| crystal | symmetry | system | theory | remark | result |
|---|---|---|---|---|---|
| Mg₂MoO₄ | Fd-3m | - | ML-DFT-r2SCAN | - | average LTC at 300 K excluding isotope scattering, from r2SCAN Boltzmann transport calculations 13.9 W m-1 K-1 |
| amorphous Hf37Ti29La18Mn16 oxide | - | - | ML-DFT-r2SCAN | a learned potential made the glass | total dielectric constant (electronic + ionic) 21.2 |
| Ni₇₃Ge₁₅B₁₂ glass | - | - | ML-DFT-r2SCAN | a learned potential made the glass | formation energy per atom -0.14 eV atom⁻¹ |
| CaPb3 on AlGaSb2(110) | - | - | ML-DFT-r2SCAN | - | interfacial energy σ 0.09 J/m2 |
| interface between silver (111) and magnesium fluoride (101) (rutile structure) | - | - | ML-r²SCAN+rVV10 | this method failed a lab check | interfacial cleavage energy 0.44 J/m2 |
| amorphous Ge₁₂Sb₄₁Te₂₉Se₁₈ | - | - | ML-r²SCAN+D3 | a learned potential made the glass | formation energy per atom -0.02 eV atom⁻¹ |
| CoK₂Cr₃Te₈ | R3m | - | ML-DFT-r2SCAN | - | shear modulus μ 11.3 GPa |
| Sb₄Se₃SI₄ | Pm | temperature: 300 K | ML-r²SCAN+rVV10 | - | phonon thermal conductivity of the isotopically pure crystal 0.84 W m-1 K-1 |
| Mn₂Hf₇V₂N₉ | I4/mmm | - | ML-DFT-r2SCAN | - | bulk modulus B0 243 GPa |
| Ca₀.₅Pb₀.₅Zr₀.₅Hf₀.₅O₃–LaGa₀.₂₅Y₀.₇₅O₃ heterointerface, strained to LaScO₃ (001) | - | - | an ML model of a dielectric-dependent hybrid with spin–orbit coupling | this method failed a lab check | conduction band discontinuity ΔEc (positive if higher in LaGa₀.₂₅Y₀.₇₅O₃) 1.02 eV |
| rhombohedral Sb₂Te₂Se (0001) with a cubic cobalt aluminide (110) overlayer | - | - | ML-r²SCAN+rVV10 | this method failed a lab check | work of separation (WoS) 1.04 J/m2 |
| interface between iron (110) and calcium fluoride (110) (fluorite structure) | - | - | ML-r²SCAN+rVV10 with HSE06 band edges | - | n-type SBH 3.70 eV |
| K₂CaTa₂O₇ | I4/mmm | - | ML-DFT-r2SCAN | without LO-TO splitting | highest Γ-point phonon frequency 831 cm^-1 |
| Fd-3m MgCu2(110) on Fm-3m HfO2(110), fit 2 | - | - | ML-r²SCAN+rVV10 with HSE06 band edges | this method failed a lab check | n-type SBH 1.47 eV |
| Ba₂GeSi₃O₁₀ | P2₁ | - | ML-DFT-r2SCAN | - | clamped-ion permittivity ε∞ computed with the r2SCAN functional 2.70 |
| V₃W | P2₁/c | paired V-on-W and W-on-V antisites, charge: 0 | ML-DFT-r2SCAN | - | antisite pair formation energy (nearby sites) -0.06 eV |
| Sc₅Al₄ | C2/m | - | ML-DFT-r2SCAN | - | estimated bandgap energy 0.00 eV |
| Ca₂MgAl₆O₁₂ | P321 | - | ML-r²SCAN+rVV10 | - | enthalpy of formation -3.35 eV atom⁻¹ |
| Ca₂SeS | R-3m | S vacancy, at the defect's most favorable μ limit | ML-r²SCAN+rVV10 with HSE06 band edges | further charges may be stable | formation energy ΔEf with the Fermi level at the center of the bandgap -0.42 eV |
| BeZr on amorphous SiO2 | - | - | ML-DFT-r2SCAN | a learned potential made the glass; this method failed a lab check | effective work function 3.63 eV |
| YAuOTe | R-3c | - | ML-r²SCANh | - | static k value 20.2 |
| La₃Rh₁₂Ga | P4/mmm | - | ML-DFT-r2SCAN | - | estimated bandgap energy 0.00 eV |
| monolayer GeS on Sb(01-12) | - | - | ML-r²SCAN+rVV10 with HSE06 band edges | this method failed a lab check | n-type SBH 1.14 eV |
| BaBi₂O₄ | R-3c | (10-110) face, from the bulk band edges | ML-DFT-HSE06 | - | E_vac − E_VBM 5.32 eV |
| rhombohedral silver indium oxide (11-20) deposited on orthorhombic barium disilicate (100) | - | - | ML-r²SCAN+rVV10 with HSE06 band edges | - | valence band discontinuity ΔEv (positive if higher in AgInO₂) 2.31 eV |
| Cd₄HgTe₂AsCl₃ | P2 | - | ML-r²SCAN+rVV10 | - | effective mass of holes 0.70 m_e |
| P63/mmc Nb2GaC(10-10) on Fm-3m Ar(111) | - | - | ML-r²SCAN+rVV10 with HSE06 band edges | this method failed a lab check | n-type SBH 3.10 eV |
| Ca₀.₅Pb₀.₅SnO₃–strontium titanate heterointerface, strained to KTaO₃ (001) | - | - | an ML model of a dielectric-dependent hybrid with spin–orbit coupling | this method failed a lab check | conduction band discontinuity ΔEc (positive if higher in SrTiO₃) -0.51 eV |
| LiAgBi | Cmm2 | (010) surface | ML-DFT-r2SCAN | - | specific surface energy 0.44 J/m2 |
| Pd₃SnGe₂ | Cmmm | (100) face | ML-r²SCAN+rVV10 | - | work function Φ 4.68 eV |
| CsTl₂ZnBr₅ | I4/mcm | - | ML-r²SCAN+rVV10 | - | effective mass of holes 1.12 m_e |
| FeOF | P4₂/m | Fe_O–O_Fe double antisite, charge: 0 | ML-r²SCAN+U | - | antisite pair formation energy (nearby sites) 7.57 eV |